All results below come from a machine-learned surrogate that estimates what the named method would give; none is a calculation or measurement. Some random noise has been added.

Applied to substitutional boron at the lutetium monosilicide (CrB type)/SiGe(001) interface (remark: an idealized interface), surrogate r²SCAN gives the segregation energy (final minus initial energy as the dopant leaves the semiconductor interior for the best interface site) as about -1.18 eV.
Checked the surrogate r²SCAN interfacial dopant segregation energy for substitutional aluminum on the Ge site where Zr5Ge3 (Mn5Si3 type) meets germanium(111) (remark: an idealized interface) and got -0.4 eV.
The surrogate r²SCAN result for the bulk-to-interface segregation energy of an interface between gallium and silicon(111) containing a single selenium atom replacing Si (remark: an idealized interface) is -2.22 eV.
Q: What is the surrogate HSE binding energy of the complex for neutral pair from neutral constituents (positive if bound) for a platinum–hydrogen defect pair (Pt_{i}–H_{i}) in zinc-blende Si0.5Ge0.5 (F-43m, no. 216, ordered alloy)? A: 1.4 eV.
Within surrogate r²SCAN, the work of adhesion (energy per area to part the interface into relaxed surfaces, leaving the impurity where the energy is lower) for cadmium(0001) on V-terminated cubic perovskite-type SrVO3(001) with 12.3 chlorine atoms per square nanometre between them (remark: not checked against measurements) comes to 0.7 J/m².
Turning to the silver(111)-on-N-terminated ε-Fe2N-type ditantalum nitride (11-21) interface carrying 6.9 atoms/nm² of zirconium (remark: not checked against measurements), the surrogate r²SCAN separation energy per unit area (after relaxation, impurity kept on the side that minimizes the energy) amounts to 2.3 J/m².
Applied to silver(111) deposited over fluorine at 2.8 atoms per nm² on titanium disilicide (001) (C49 type) (remark: not checked against measurements), surrogate r²SCAN gives the interfacial work of separation (both surfaces relaxed, impurity retained by the one that binds it more strongly) as 1.0 J/m².
When an interface holding carbon at an areal density of 13.2 nm^-2 between magnesium(0001) and CrB-type yttrium monosilicide (010) (remark: not checked against measurements) is treated with surrogate r²SCAN, the interfacial work of separation (both surfaces relaxed, impurity retained by the one that binds it more strongly) is 1.26 J/m².
The surrogate HSE prediction for the pair binding energy for neutral pair from neutral constituents (positive if bound) of a nearest-neighbor Bi_{W}–V_{Se} pair in 2H-tungsten(IV) selenide is 2.10 eV.
For a layer of cobalt(0001) on a substrate of zirconia(001) (tetragonal zirconia type) with aluminum at a coverage of 0.38 ML sandwiched between them (remark: not checked against measurements), the film-substrate work of separation (including relaxation, with the impurity remaining on the surface where it is more stable) expected from surrogate r²SCAN is 1.4 J/m².
Next is the platinum interstitial sitting between the ScNi2 film and the germanium(110) surface (remark: an idealized interface), where surrogate r²SCAN puts the segregation energy (energy change on moving the dopant from inside the semiconductor to its most stable interface site) at about -2.5 eV.
For a cerium vacancy defect adjacent to sodium on the cerium site (Vac_Ce–Na_Ce) in fluorite CeO₂, the complex binding energy for neutral pair from neutral constituents (energy cost of separating the pair) expected from surrogate HSE is -0.9 eV.
In surrogate HSE, the attachment energy (one extra neutral interstitial joining a neutral cluster, positive if bound) associated with the F_i defect added to a vacancy with one C on neighbouring lattice sites in germanium is 1.66 eV.
System: the complex formed by an interstitial Al atom and an interstitial Mo atom in c-BN; functional: surrogate HSE; E_bind for neutral defects (positive means attraction): 2.1 eV.
For the S3V complex in silicon-I with one niobium atom in an interstitial position attached, surrogate HSE gives the trapping energy (energy released when the neutral cluster binds one more neutral interstitial) as 1.75 eV.
